Surrogate-model predictions

film of face-centered cubic Pd(110) on rhombohedral AgScO2(0001) by estimated r²SCAN+rVV10 (remark: this method failed a lab check: work of separation) => work of separation 2.35 J/m²
film of orthorhombic SrH2(100) on eulytine-type Bi4Ge3O12(100) by estimated r²SCAN+rVV10 => work of separation 1.03 J/m²
film of monoclinic TiS3(001) on cubic AgSbF6(110) by estimated r²SCAN+rVV10 => work of separation 0.22 J/m²
film of hexagonal GaN(0001)B on hexagonal LiO(0001) by estimated r²SCAN+rVV10 => work of separation 2.22 J/m²
film of face-centered cubic Pt(110) on cubic Na2Se(110) by estimated r²SCAN+rVV10 (remark: this method failed a lab check: work of separation) => work of separation 1.56 J/m²
film of orthorhombic ZrTe5(021) on cubic AgSbF6(110) by estimated r²SCAN+rVV10 (remark: this method failed a lab check: work of separation) => work of separation 0.32 J/m²
P63/mmc Ti3SiC2(0001) on P-3m1 Er2O2Se(0001) by estimated r²SCAN+rVV10 (remark: this method failed a lab check: work of separation) => work of separation 2.52 J/m²
Fm-3m Rh(110) on Cmcm Hf3AlN(001) by estimated r²SCAN+rVV10 => work of separation 5.18 J/m²